Compound & Method & Remark & CBM of the second layer relative to the first layer [eV] \\
\hline
GaAs0.375Sb0.625/AlP on AlAs0.875Sb0.125(001) & ML-HSE06 + SOC & this method failed a lab check & -0.50 \\
Al0.4375Ga0.5625As0.75P0.25/Si0.28125Ge0.65625Sn0.0625 heterojunction, coherently strained to (001)-oriented Si & ML-HSE06 + SOC & this method failed a lab check & -0.11 \\